Surrogate-model predictions

Task: estimate the ML-predicted HSE06 result for the first-neighbour pair formed by Sc on the Zr sublattice and interstitial Co in monoclinic ZrO2 (P21/c).
Answer: Fermi-level-dependent binding energy at the conduction band's bottom 0.12 eV

Q: What does ML-predicted HSE06 give for the nearest-neighbour configuration of the F_O substitutional defect and the Li-on-Hf substitution in HfZrO4 (Pc) (an ordered alloy)?
A: The binding energy (positive if they attract) (F_O(+1) + Li_Hf(-1) → F_O–Li_Hf(0)) is 0.9 eV.

Task: estimate the ML-HSE06 result for the Mg_Hf-K_i pair in monoclinic HfO2.
Answer: binding energy when E_F lies at the conduction band's bottom 0.96 eV

Q: What does ML-estimated HSE06 give for the first-neighbour pair formed by the Ca-on-Ga substitution and Sc on the Ga sublattice in zinc-blende GaSb (F-43m)?
A: The binding energy evaluated at the valence band's top is -0.03 eV.

Q: What does ML-predicted HSE06 give for Al occupying one B site and an interstitial Li atom on neighbouring sites in zinc-blende BAs?
A: The binding energy for all-neutral constituents is 0.15 eV.

Q: What does estimated HSE06 give for the Mg_Al-Na_La pair in rhombohedral LaAlO3?
A: The binding energy of the neutral pair is 0.71 eV.

Q: What does estimated HSE06 give for the first-neighbour pair formed by substitutional S on the W site and one Nb atom in place of a host W atom in 2H-WS2 (P63/mmc)?
A: The neutral binding energy is 0.2 eV.

Task: estimate the ML-HSE06 result for the La_Ti-O_i complex in rutile TiO2.
Answer: binding energy (positive if they attract) (La_Ti(-1) + O_i(+1) → La_Ti–O_i(0)) 0.38 eV

Q: What does estimated HSE06 give for the Mn_Al-W_Al complex in alpha-Al2O3 (R-3c)?
A: The binding energy (positive if they attract) (Mn_Al(0) + W_Al(+1) → Mn_Al–W_Al(+1)) is 1.11 eV.

Task: estimate the ML-predicted hybrid DFT (HSE06) result for a pair made of B replacing C and vanadium replacing Si in zincblende silicon carbide.
Answer: E_b (isolated defects minus complex) for B_C⁰ + vanadium_Si⁺ ⇌ (B_C-vanadium_Si)⁺ 0.47 eV

Q: What does estimated HSE06 give for the Hf_Zn substitutional defect paired with interstitial Ni at nearest-neighbour distance in wurtzite ZnO (P63mc)?
A: The binding energy (positive if they attract) (Hf_Zn(+2) + Ni_i(0) → Hf_Zn–Ni_i(+2)) is -0.01 eV.

Task: estimate the ML-HSE06 result for Zr on Ga's site next to interstitial Li in hexagonal GaN.
Answer: binding energy with the Fermi level at the valence band's top -0.37 eV